These calculated values have been blurred a little, so none is exact.

The approximate DFT (r2SCAN) result for the migration barrier (in all three dimensions) of In-vacancy-assisted migration of In-site Ga in cubic indium oxide (In2O3) (Ia-3, bixbyite, 3- charge state) is 1.90 eV.
With approximate r2SCAN+rVV10 with HSE06 band edges, the valence offset (film less substrate) for the Si2CN4(100) (Aea2)/GeTe(11-20) (R3m) interface is about -1.9 eV.
For Zn-vacancy-assisted migration of Zn-site Ni in hexagonal zinc oxide (ZnO) (P63mc, wurtzite, 2- charge state, unpaired electrons: 2), the upper bound on the migration barrier (in all three dimensions) expected from approximate DFT (r2SCAN) is about 0.93 eV.
For the segregation energy (from the interior of In0.5Ga0.5As) of Te in place of As at the interface of In0.5Al0.5As on In0.5Ga0.5As(001) (0.72×10¹⁴ per cm²), approximate DFT (r2SCAN) yields 0.09 eV.
For Al on Ge's site next to Ga on Ge's site in diamond-cubic Ge (Fd-3m) (remark: Al_Ge–Ga_Ge(0) may not be converged), approximate hybrid DFT (HSE06) gives the binding energy (positive if they attract) (between neutral defects) as -0.3 eV.
The predicted binding energy (positive if they attract) (between neutral defects) for a complex of the F interstitial and Y substituting for Zr in baddeleyite (ZrO2) (remark: Y_Zr–F_i(0) can rearrange into a lower defect; the host may rearrange around Y_Zr–F_i(0); Y_Zr–F_i can rearrange into a lower defect; the host may rearrange around F_i(0); F_i can rearrange into a lower defect), using approximate hybrid DFT (HSE06), is about 2.36 eV.
Our approximate r2SCAN+rVV10 estimate of the unrelaxed work of separation for monolayer Bi2Te3 on Pd(100) (remark: the sheet didn't stay whole) is 2.80 J/m².
In the case of Pnma YScO3(100) on Pnnm InS(100), the conduction offset (film less substrate) from approximate r2SCAN+rVV10 with HSE06 band edges is about 2.9 eV.
What does approximate hybrid DFT (HSE06) give for the transition level above valence band (-2/-4) of a vacancy of Sn next to a vacancy of Sn in alpha-SnO (P4/nmm) (remark: the host may rearrange around v_Sn–v_Sn(-2); v_Sn–v_Sn(-4) may not be converged)? 0.35 eV.
We report the approximate DFT (r2SCAN) lowest energy found relative to the nearest pair (charge -1, 4.17 Å apart) for a complex of Ta substituting for Hf and C substituting for O in monoclinic ordered Hf0.5Zr0.5O2 (Pc, an ordered alloy) as about 0.63 eV.
The approximate hybrid DFT (HSE06) result for the binding energy (positive if they attract) (Fermi level at the conduction band's bottom) of a vacancy of O next to a vacancy of Si in Si2N2O (Cmc21) (remark: v_O–v_Si(-4) may not be converged; v_Si(-4) may not be converged; v_Si can rearrange into a lower defect) is 0.22 eV.
For diffusion of interstitial Al in cubic BAs (F-43m, zinc-blende, 1+ charge state) (remark: In r2SCAN a form with the displaced host atom further from the guest, or the host further rearranged, lies up to 0.7 eV below the lowest compact form), we find the approximate DFT (r2SCAN) migration barrier (in all three dimensions) to be about 0.9 eV.
Next is a complex of Ti substituting for Hf and N substituting for O in o-HfO2 (Pca21), where approximate DFT (r2SCAN) puts the lowest energy found relative to the nearest pair (charge -1, 4.42 Å apart) at 0.34 eV.
